Approximate values from a learned model for possibly hypothetical materials.

Cu2AlGe (Fm-3m) | ML-r2SCAN | volume dependence of the magnetic moment, ∂ln m/∂ln V 1.51
Al2Ni2P2Pd5Pt5 (Fmmm) | ML-r2SCAN | volume dependence of the magnetic moment, ∂ln m/∂ln V 4.13
orthorhombic Ni2Mn3Sb(AsO4)6 (Pnna) | ML-r2SCAN+U | volume dependence of the magnetic moment, ∂ln m/∂ln V 0.11
hexagonal YFePt3B (P6/mmm) | ML-r2SCAN | volume dependence of the magnetic moment, ∂ln m/∂ln V 0.50
orthorhombic CoTeO (Pmn21) | ML-r2SCAN | volume dependence of the magnetic moment, ∂ln m/∂ln V 0.39
Co6Ni2TiN (P4/mmm) | ML-r2SCAN | volume dependence of the magnetic moment, ∂ln m/∂ln V 0.96
orthorhombic Fe3Ni2Zr (Cmmm) | ML-r2SCAN | volume dependence of the magnetic moment, ∂ln m/∂ln V 0.94
monoclinic BaMn6V2P6Rh (P21/c) | ML-r2SCAN | volume dependence of the magnetic moment, ∂ln m/∂ln V 1.03
hexagonal Ra3NiNb2O9 (P63/mmc) | ML-r2SCAN+U | volume dependence of the magnetic moment, ∂ln m/∂ln V 0.01
tetragonal SrMnRuNi2 (I-4m2) | ML-r2SCAN | volume dependence of the magnetic moment, ∂ln m/∂ln V 0.65
orthorhombic Al2V3SiO8 (Amm2) | ML-r2SCAN+U | volume dependence of the magnetic moment, ∂ln m/∂ln V 0.38
orthorhombic Ca4MnTiO8 (Cmmm) | ML-r2SCAN+U | volume dependence of the magnetic moment, ∂ln m/∂ln V 0.35
trigonal La18In3NiSn3Rh (P-3) | ML-r2SCAN | volume dependence of the magnetic moment, ∂ln m/∂ln V 5.16
Fe6O13 (Cm) | ML-r2SCAN+U | volume dependence of the magnetic moment, ∂ln m/∂ln V 0.18
SrCaFeTaO6 (Pc) | ML-r2SCAN+U | volume dependence of the magnetic moment, ∂ln m/∂ln V 0.04
monoclinic LiV4Se8 (C2/m) | ML-r2SCAN | volume dependence of the magnetic moment, ∂ln m/∂ln V 0.33
tetragonal ScHfFeZn (P4mm) | ML-r2SCAN | volume dependence of the magnetic moment, ∂ln m/∂ln V 2.61
rhombohedral Na3Eu2TaSi2S13 (R3m) | ML-r2SCAN | volume dependence of the magnetic moment, ∂ln m/∂ln V 0.04
orthorhombic Al3In2Co5P10 (Cmmm) | ML-r2SCAN | volume dependence of the magnetic moment, ∂ln m/∂ln V 4.05
orthorhombic Ba4MnTiO8 (Cmmm) | ML-r2SCAN+U | volume dependence of the magnetic moment, ∂ln m/∂ln V 0.36
rhombohedral V2MgN (R-3m) | ML-r2SCAN | volume dependence of the magnetic moment, ∂ln m/∂ln V 3.68
monoclinic AgLiMoF6 (C2/c) | ML-r2SCAN+U | volume dependence of the magnetic moment, ∂ln m/∂ln V 0.01
tetragonal V4MgIr5 (P4/mmm) | ML-r2SCAN | volume dependence of the magnetic moment, ∂ln m/∂ln V 4.16
Ba8Ni2Ge (C2/m) | ML-r2SCAN | volume dependence of the magnetic moment, ∂ln m/∂ln V 0.31
cubic Ca3V4Ge4 (I-43m) | ML-r2SCAN | volume dependence of the magnetic moment, ∂ln m/∂ln V 1.74
tetragonal GdEr2O4F (P4/mmm) | ML-r2SCAN (remark: 4f moments left out) | volume dependence of the magnetic moment, ∂ln m/∂ln V 0.02
monoclinic NiGa2VO6 (C2/c) | ML-r2SCAN+U | volume dependence of the magnetic moment, ∂ln m/∂ln V 0.18
tetragonal Zr4MoFe (P4/mmm) | ML-r2SCAN | volume dependence of the magnetic moment, ∂ln m/∂ln V 2.28
triclinic Ca2PdIrO6 (P-1) | ML-r2SCAN+U | volume dependence of the magnetic moment, ∂ln m/∂ln V 0.38
monoclinic HgZnMoF7 (P21/c) | ML-r2SCAN+U | volume dependence of the magnetic moment, ∂ln m/∂ln V -0.01
tetragonal Rb2NaNiCl6 (P-4) | ML-r2SCAN+U | volume dependence of the magnetic moment, ∂ln m/∂ln V 0.36
tetragonal Hf3Be21V35B8 (I4/m) | ML-r2SCAN | volume dependence of the magnetic moment, ∂ln m/∂ln V 7.94